Crystal  Symmetry  Case  Theory  Remark  E(0/-1) - E_VBM [eV]
NbAg3O2S2  Cmm2  Mn on the Nb site  ML-DD-RSH-CAM  further charges may be stable  0.6
PdCa2O4  Pbam  N on the O site  ML-r2SCAN with HSE06 band edges  further charges may be stable  2.0
KY2CuS4  C2/m  Cu on K's site  ML-r2SCAN with HSE06 band edges  further charges may be stable  2.0
BiY7O12  C2/c  N on O's site  ML-HSE06  further charges may be stable  1.0